Output of a DFT surrogate for possibly hypothetical materials.

CdPbCl3F3 in R-3 by ML-r2SCAN shifted to the HSE06 gap -> birefringence at 589 nm 0.100
La2SbF3 in P-3m1 by ML-r2SCAN+rVV10 shifted to the HSE06 gap -> predicted absorption edge offset above E_g 0.171 eV
C21H24O11 in P1 by ML-r2SCAN -> position of the strongest infrared absorption band 2254 cm⁻¹
Y2Al6Fe2O15 in Pna2_1 by ML-r2SCAN -> pressure derivative of the band gap 1 meV/GPa
V2Fe in P-3m1 by ML-r2SCAN -> max. atomic-sphere spin moment m_s 2.30 μ_B
Ba4Ni4CrO3(AsO4)(As2O7)3 in P1 by ML-r2SCAN+U -> cell volume per atom 14.0 A^3/atom
NiPS4 in C2/m by ML-r2SCAN+rVV10 -> elastic constant C66 17.6 GPa
K2SrCdF6 in Cmc21, (010) surface by ML-r2SCAN -> position of filled surface states above the valence band edge 0.294 eV
Mg15Si3Ge6N22 in R3c by ML-r2SCAN -> E 231 GPa
Sr5Sc2Ga2TeSe13 in Cmc2_1 by ML-r2SCAN+rVV10 -> energy of zero-point lattice vibrations 24.8 meV atom⁻¹
LiAg2SbO4 in I-42m by ML-r2SCAN -> vibrational contribution to the free energy at 50 K 54.7 meV atom⁻¹
Rb3(SeO4)F in I4/mcm by ML-r2SCAN -> E 40.0 GPa
Li3LuBr6 in F222 by ML-r2SCAN+rVV10 -> energy separation ΔE to the next valence band 0.008 eV
CaLa4Te5 in Immm by ML-r2SCAN+rVV10 -> reflectivity at 450 nm 14.9 %
HfRu4Ni3 in Pmmm by ML-r2SCAN -> atomization energy per atom with SOC 5.60 eV per atom
TiRu2Ag4 in P4_2/mnm by ML-r2SCAN -> abs. cross section per particle volume (small sphere in water, 400–700 nm) 11.6 μm²/μm³
Ca2TeSe in P6_3/mmc, (10-10) surface, from the bulk band edges by ML-HSE06 -> electron affinity χ 2.83 eV
Ce3Cu3Sb4 in I-43d by ML-r2SCAN -> lattice contribution to the static dielectric constant 6.3
FeZr7Rh2 in P-1 by ML-r2SCAN -> degree of spin polarisation at the Fermi energy 1 %
Re4Sn2F in I4/mmm by ML-r2SCAN -> ε″ (interband, 0.75 eV) 16.2
NdSiBi2ClO6 in Pm-3m by ML-r2SCAN -> density of states effective mass of holes 5.6 m₀
Ge2OSe in R3m by ML-r2SCAN+rVV10 shifted to the HSE06 gap -> n(E ⊥ c) at 589 nm 3.21
Se5Al2Sb6 in Pnma, tellurium substitutional on antimony, at the defect's most favorable μ limit by ML-r2SCAN+rVV10 with HSE06 band edges (remark: further charges may be stable) -> E_form at the VBM (q = 0) 0.98 eV
Ba2La2In3 in C2/m by ML-r2SCAN -> reflectivity at 450 nm 53.5 %